Predictions of a model fitted to DFT for materials that may not exist (not first-principles results).

According to ML-r2SCAN with HSE06 band edges, an Al-for-Hf substitution (AlHf) in Hf2N2Se [P63/mmc, no. 194] (under the most favorable growth conditions for the defect) (remark: further charges may be stable) has a formation energy with Fermi level in mid gap of 2.00 eV.
According to ML-DFT (r2SCAN), Zn3Ga4O9 [C2/c, no. 15] has an electron effective mass of 0.259 electron masses.
At the ML-DFT (r2SCAN) level, the (1 1 0) face of SrSO3 [P21/m, no. 11] (from the bulk band edges) shows an ionization energy of 6.28 eV.
At the ML-DFT (r2SCAN) level, Mo-doped Co at 800 K shows a free energy of segregation to grain boundaries of -0.28 eV.